# Approximate values from a learned model for real and hypothetical materials (not simulated directly)

Crystal & Space group & Method & Real part of the relative permittivity at 633 nm \\
\hline
tetragonal BaLa$_{2}$MgRu & P4/mmm, No. 123 & ML-r2SCAN & -2.4 \\
rhombohedral PaSc$_{3}$Ru$_{3}$ & R3m, No. 160 & ML-r2SCAN & 5.2 \\
orthorhombic MnGa & Pmma, No. 51 & ML-r2SCAN & 1.5 \\
tetragonal Sr$_{2}$Co$_{4}$GaSi$_{3}$ & P$\bar{4}$m2, No. 115 & ML-r2SCAN & -3.8 \\
orthorhombic Ni$_{2}$SnTe & Pmmn, No. 59 & ML-r2SCAN & -5.9 \\
Mg3In3TiS8 & Amm2 & ML-r2SCAN & 6.0 \\
cubic La$_{4}$Nd$_{8}$Ge$_{9}$ & I$\bar{4}$3d, No. 220 & ML-r2SCAN & 6.3 \\
hexagonal Ca$_{3}$CoPd$_{2}$Rh$_{3}$ & P$\bar{6}$2m, No. 189 & ML-r2SCAN & -4.6 \\